Estimates from a network trained on simulations.

Calculations on Y₆Mg₂C (space group C2/m) with ML-DFT (r2SCAN) yield a heat of formation of -0.16 eV atom⁻¹. With an ML model of the study of a defect (r2SCAN+rVV10, against HSE06's band edges, with one trapped carrier's self-interaction removed), we obtain for the point defect Pd_S in KAgTeS₃ (space group P2₁/c) (remark: further charges may be stable) a defect formation energy at mid-gap under the most favorable growth conditions of 2.04 eV.